Learned estimates of DFT results for materials that may not exist (not first-principles results).

Calculations on C3Cs2Mg2O9 (I213) with ML-r²SCAN yield a largest piezoelectric energy harvesting (PEH) figure of merit of 0.1 GPa.
Calculations on Pm-3m YMg(110) on Fm-3m BaS(100) with ML-r2SCAN+rVV10 yield a minimum atom–atom distance between film and substrate of 2.7 Å.